| formula | space group | case | method | remark | result |
|---|---|---|---|---|---|
| amorphous Mo65Hf25W10 oxide | - | - | ML-r2SCAN+rVV10 | a learned potential made the glass | dens. 5.5 g/cm^3 |
| orthorhombic Ba5Sb4(100) deposited on body-centered cubic tantalum(110) | - | - | ML-r2SCAN+rVV10 | this method failed a lab check | ideal work of separation 2.2 J m-2 |
| cubic tantalum carbide (100) deposited on cubic zirconium oxysulfide (100) | - | - | ML-r2SCAN+rVV10 with HSE06 band edges | this method failed a lab check | ΦBn 1.0 eV |
| crystalline NbRe/amorphous alumina interface, with 2 O/nm² at the interface | - | - | ML-r²SCAN | a learned potential made the glass | work of separation with slabs frozen at the interface geometry 2.6 J m-2 |
| Hf | P63/mmc | dilute Zr solute | ML-r²SCAN | - | solution energy relative to the elemental solute 0.1 eV |
| silicon scandium oxide glass (Si0.93Sc0.07O1.965) | - | - | ML-r²SCAN | a learned potential made the glass | predicted band gap Eg including band-tail states 5.0 eV |
| orthorhombic Cu3SiO3 | #51 | - | ML-r²SCAN | - | bulk modulus B0 82 GPa |
| monoclinic Ca2SnSc3 | #15 | (001) surface plane | ML-r2SCAN+rVV10 | - | workfunction 3.1 eV |
| Na2RuH2F8 | C2/m | - | ML-r²SCAN | - | ε∞ 2.3 |
| AsPtP2 | Cmc21 | - | ML-r²SCAN | - | E_form -0.4 eV/atom |
| orthorhombic B2C5 | #33 | - | ML-r2SCAN, quasi-harmonic to first order | - | average linear CTE at room temperature (r2SCAN) 3 ppm/K |
| rock salt-structured lithium chloride (110) covered by iridium(001) | - | - | ML-r2SCAN+rVV10 with HSE06 band edges | - | ΦBn 4.1 eV |